In place of calculations or measurements, all entries below give a machine-learned model's estimate of what the named method would yield. Some random noise has been added.

Result for Pd(001) on BaO-ended cubic perovskite-type BaTiO3(001) with 12.6 atoms of S per square nanometre trapped beneath the film (remark: not checked against measurements), ML-predicted r2SCAN level, relaxed work of separation: about 0.5 J/m².
The table lists the ML-predicted r2SCAN+rVV10 film-substrate work of separation (including relaxation, with the impurity remaining on the surface where it is more stable) for lithium niobate-type LiTaO3(11-20) covered first with B at a dose of 4.9e14 cm^-2 and then with Sn(100) (remark: this method failed a lab check: a work of adhesion's change between two substrates) as about 0.6 J/m2.
Within ML-predicted r2SCAN, the work of separation after relaxation for the Al3Sc(111)/TiSi(001) (FeB structure) interface after the addition of a sheet density of 7.1e14 C atoms per cm² (remark: not checked against measurements) comes to 2.1 J/m2.
For an interface holding P at a dose of 4.4e14 cm^-2 between In(101) and zircon-type ScPO4(100) (remark: this method failed a lab check: a work of adhesion's change between two substrates), the relaxed adhesion energy (work per area to split the interface, minimized over which surface keeps the impurity) at the ML-predicted r2SCAN+rVV10 level of theory is about 0.4 J/m².
The entry for the NiAl(110)/HfN(001) (rock salt structure) junction incorporating 8.7 F atoms per square nanometre (remark: this method has passed no lab check, and failed one on pairs that react) records the ML-predicted r2SCAN+rVV10 separation energy per unit area (after relaxation, impurity kept on the side that minimizes the energy) as about 1.01 J/m2.
With exchange and correlation described by ML-predicted r2SCAN, the relaxed separation work (lower of the values for leaving the impurity on the film or on the substrate) for a film of Ag(111) on Ca-ended CaSnO3(010) (orthorhombic perovskite structure) with B at 9.6 atoms per nm² at the interface (remark: not checked against measurements) is about 1.20 J/m2.
For a layer of AgMg(110) on a substrate of TiSi-ended Ti5Si3(10-11) (Mn5Si3 structure) with 9.0e14 F atoms per square centimetre sandwiched between them (remark: not checked against measurements), we find the ML-predicted r2SCAN work of separation (relaxed, with the impurity staying on whichever surface gives the lower energy) to be 1.2 J/m².
The value we adopt for the ML-predicted r2SCAN relaxed interfacial work of separation of Cu(111) on Ta2C(01-12) (anti-CdI2 structure) with 4.4 atoms of Cl per square nanometre where the two meet (remark: not checked against measurements) is about 0.90 J/m2.
For Na(110)/corundum-type Al2O3(0001) with an amount of O equivalent to 1.25 ML between film and substrate (remark: not checked against measurements), the work of separation after relaxation expected from ML-predicted r2SCAN is 1.6 J/m².
In this work, the relaxed separation work (lower of the values for leaving the impurity on the film or on the substrate) for an overlayer of Mo(110) on Mo-ended cubic perovskite-type SrMoO3(001) with 8.0 atoms/nm² of S at the buried interface (remark: not checked against measurements) at the ML-predicted r2SCAN level is about 1.0 J/m².
In ML-predicted r2SCAN+rVV10, the film-substrate work of separation (including relaxation, with the impurity remaining on the surface where it is more stable) associated with the interface between Rh(111) and OsO2(101) (rutile structure) containing Cl at a coverage of 0.73 ML (remark: this method has passed no lab check, and failed one on pairs that react) is about 1.8 J/m2.
ML-predicted r2SCAN+rVV10 puts the relaxed separation work (lower of the values for leaving the impurity on the film or on the substrate) for the Cd(0001)-on-LaOBr(001) (matlockite structure) interface carrying 0.62 ML of C (remark: this method failed a lab check: a work of adhesion's change between two substrates) at 0.31 J/m².
Going by ML-predicted r2SCAN+rVV10, the relaxed work of separation (cost per unit area of detaching the film, with the impurity on the more favourable face) for the interface between Al3Sc(111) and anti-CdI2-type Ta2C(01-11) containing 9.8 atoms of O per square nanometre (remark: this method has passed no lab check, and failed one on pairs that react) should be 2.0 J/m2.
System: Pd(111) on ZnO(10-10) (wurtzite structure) with a sheet density of 4.0e14 Mn atoms per cm² trapped beneath the film (remark: this method failed a lab check: a work of adhesion's change between two substrates); functional: ML-predicted r2SCAN+rVV10; work of separation: 2.3 J/m².
Property: work of adhesion (energy per area to part the interface into relaxed surfaces, leaving the impurity where the energy is lower); system: the Sn(100)/rhenium diboride-type ReB2(11-20) interface after the addition of Cl at a dose of 5.3e14 cm^-2 (remark: not checked against measurements); ML-predicted r2SCAN value: about 0.7 J/m2.
For a system consisting of fluorite-type ThO2(111) coated with Bi(0001), with 5.8 atoms of O per square nanometre at the boundary (remark: not checked against measurements), the ML-predicted r2SCAN work of separation (relaxed, with the impurity staying on whichever surface gives the lower energy) is 0.8 J/m2.
